Machine-learning estimates, not calculations

Q: What does ML-DFT-HSE06 give for W on Hf's site next to W on Hf's site in HfO2 in Pca21 (remark: shallow levels aren't counted)?
A: The transition level below conduction band (+4/+3) is 3.42 eV.